Estimated by a model fitted to DFT

ML-predicted r2SCAN+rVV10 gives tetragonal LaSF(001) covered by cubic NiO(100) a separation work of 0.7 J/m^2.
ML-predicted r2SCAN+rVV10 predicts that Pm-3m RuAl(100) on R-3m Bi(01-12) has a separation work of 3.48 J/m^2.
ML-predicted r2SCAN+rVV10 gives cubic Cs$_{2}$ZrCl$_{6}$(100) covered by orthorhombic ZrO$_{2}$(100) a separation work of 0.27 J/m^2.
ML-predicted r2SCAN+rVV10 predicts that hexagonal MoTe$_{2}$(0001) covered by trigonal BiPO$_{4}$(0001) has a separation work of 0.26 J/m^2.